Estimates, from a fitted model

# ML-estimated formation enthalpy [eV/atom]; ML-estimated bulk modulus [GPa]; ML-estimated coefficient of thermal conductivity [W/(m K)]
TeFeSe4: -0.18, 29.6, 1.4
Dy2As: -1.2, 76, 7.6
Zn(TaF6)2: -3.2, 27.9, 1.4
Sn2Li3: -0.37, 32.0, 20
Co3Y6As2O17: -2.8, 152, 2.6
Co0.95Ir0.05As2.92: -0.27, 130, 11
PtBr2: -0.32, 18.6, 3.8
NdP6: -0.57, 53, 3.5